Learned estimates of DFT results for materials that may not exist:

compound; symmetry; functional; result
SrMg₈Zn₄; R3̄m, No. 166; ML-r2SCAN; predicted band gap E_g 0.00 eV
SrMgAgSi₂; I4̄m2, No. 119; ML-r2SCAN; room-temperature resistivity 13.5 micro-ohm cm